Crystal, Symmetry, Method, Remark, Result
MgS(100)/SiO2(001) [I-42d] junction, -, ML-r²SCAN+rVV10, -, interface dipole -2.78 eV
FeMnSr2I2O4, No. 2, ML-r²SCAN+U+rVV10, -, distance to the next valence band of its spin 0.137 eV
Ni8B2Pd3Pt2Rh8, No. 5, ML-r2SCAN, -, interband ε2 (1 eV) 61
CaAu10Zn2, Fmmm, ML-r2SCAN, -, states at Fermi level 0.266 per eV per atom
Nb4IrRh, No. 10, ML-r2SCAN, -, mean sound speed 3.03 km/s
CeTaO4F, No. 14, ML-HSE06, -, electronic polarisability 11.9 Å³ per formula unit
Nb3Ir8Pt24Rh, I212121, ML-r2SCAN, -, states at Fermi level 1.00 per eV per atom
Sc3BrGa, No. 63, ML-r2SCAN, -, lowest plasma frequency 1.25 eV
B14H3Se14F11, No. 146, ML-r2SCAN, -, volume 19.0 Å³ per atom
Ag5CrCl8, Cmmm, ML-r²SCAN+U and HSE06, -, birefringence 0.043
Cs3FeI5, I4/mcm, ML-r²SCAN+U+rVV10 and HSE06, -, ionic permittivity 2.88
O-terminated diamond(001) covered by RhPb, -, ML-r²SCAN with HSE06 band edges, this method failed a lab check, hole barrier 2.14 eV